amorphous SiO2/HfO2 with an oxide layer of 75% Ta and 25% In; ML-r²SCAN (remark: a learned potential made the glass; this method failed a lab check; the HfO2 is largely crystalline); threshold voltage shift -0.159 V
Mg₃Al₂O₆ (space group I4/mmm), neutral O vacancy (VO), O-rich; ML-HSE06; formation energy 6.39 eV
BaY₂Sc₂O₇ (space group P-6); ML-r²SCAN; low-frequency dielectric constant 21.9
Na₃LiTe₂ (space group P-4m2); ML-r2SCAN+rVV10; m_e* 0.252 m_0
RuV/amorphous zirconia interface; ML-r²SCAN (remark: a learned potential made the glass); W_sep (unrelaxed) 2.99 J m⁻²
cubic germanium telluride (110) grown on tetragonal strontium orthotitanate (110); ML-r2SCAN+rVV10 with HSE06 band edges; valence band step from Sr₂TiO₄ to GeTe 3.26 eV
ScHI2 (space group P63/mmc), (0001) surface; ML-r2SCAN+rVV10; ionization energy 5.86 eV
Li5NbO4 (space group Pnma); ML-r2SCAN+U, with HSE06's ε∞; low-frequency dielectric constant 12.2